Machine-learning estimates, not calculations

## GaP in F-43m, Be_Ga + V_Ga complex in charge state -4, zinc-blende
surrogate r2SCAN results
migration barrier: 2.08 eV

## HfO2 in Pca21, one Cd atom in place of a host Hf atom with the H_i defect as its nearest neighbour
ML-estimated HSE06 results
binding energy (positive if they attract) (Cd_Hf(0) + H_i(+1) → Cd_Hf–H_i(+1)): 0.47 eV

## tetragonal SrTiO3, complex of a Hf atom occupying a Sr site and the Sr vacancy
ML-HSE06 results
complex binding energy, Hf_Sr(+1) + v_Sr(-2) → Hf_Sr–v_Sr(-1): 0.09 eV

## WSe2 in P63/mmc, H_int in charge state -1, bulk 2H
estimated r2SCAN results
migration barrier: 0.87 eV

## rutile (TiO2), Na at a Ti site paired with the Ti vacancy
estimated HSE06 results
stabilization energy of the pair in Na_Ti(-3) + v_Ti(0) → Na_Ti–v_Ti(-3): 0.41 eV

## InGaZnO4 in P2/m, Lu on Zn's site next to N on O's site, an ordered alloy
ML-HSE06 results
remark: shallow levels aren't counted
transition level above valence band (+5/+1): 0.62 eV

## HfZrO4 in Pc, complex of substitutional germanium on the hafnium sublattice and interstitial fluorine, an ordered alloy
ML-estimated HSE06 results
binding energy of the complex formed via Ge_Hf(+1) + F_i(+1) → Ge_Hf–F_i(+2): 0.32 eV

## bixbyite Y2O3, one Mo atom in place of a host Y atom paired with Ag on the Y sublattice at nearest-neighbour distance
ML-predicted HSE06 results
remark: shallow levels aren't counted
position of the +2/+1 level above the VBM: 1.05 eV

## SiGe in F-43m, Ta in interstitial configuration [+3], ordered zinc-blende
surrogate r2SCAN results
rate-limiting migration barrier: 1.79 eV

## diamond-cubic Ge in Fd-3m, Be_i-F_i pair
ML-estimated HSE06 results
binding energy with pair and constituents neutral: 1.09 eV

## diamond cubic Si, complex of the silicon vacancy and a carbon interstitial
ML-predicted HSE06 results
remark: shallow levels aren't counted
transition level above valence band (+1/0): 0.27 eV

## zinc-blende CdTe, Sn on Cd moving with a neighbouring V_Cd, q = 0
ML-predicted HSE06 results
diffusion barrier: 1.43 eV

## zinc-blende InP in F-43m, Mo substituting for In next to substitutional Zn on the In sublattice
estimated HSE06 results
binding energy of the complex formed via Mo_In(+3) + Zn_In(-1) → Mo_In–Zn_In(+2): 0.76 eV

## ZrN in Fm-3m, Hf migration by the vacancy mechanism, rock-salt, on Zr's site, paired with a vacancy of Zr
surrogate r2SCAN results
kinetic barrier to long-range diffusion: 4.3 eV

## diamond (C), As at a site normally held by C directly beside an interstitial O atom
ML-predicted HSE06 results
binding energy (positive if they attract) (As_C(+1) + O_i(0) → As_C–O_i(+1)): -0.16 eV

## monoclinic ZrO2 in P21/c, nearest-neighbour configuration of a single F atom replacing O and one Cd atom in place of a host Zr atom
ML-HSE06 results
reaction energy gain for Cd_Zr(-1) + F_O(+1) → Cd_Zr–F_O(0): 0.65 eV